# Estimates from a network trained on simulations for known or invented materials (not calculations)

SrSe [P6_3/mmc] (temperature: 300) was studied in ML-r2SCAN+rVV10, where its isotropic average of the lattice thermal conductivity tensor at 300 K without isotopic disorder (phonon Boltzmann equation, r2SCAN meta-GGA) equals 7.3 W/mK. Within ML-r2SCAN+U, Sr2PTiO6 [C2/m] (temp. 300 K) is found to have an isotope-pure lattice thermal conductivity (LTC) of 4.1 W/mK. SnSi3O8 [Immm] (temp. 300 K) was studied in ML-DFT (r2SCAN), where its isotope-pure lattice thermal conductivity (LTC) equals 26.0 W/mK. CrO [Pmmn] (temp. 300 K) was studied in ML-r2SCAN+U, where its isotope-pure lattice thermal conductivity (LTC) equals 41 W/mK.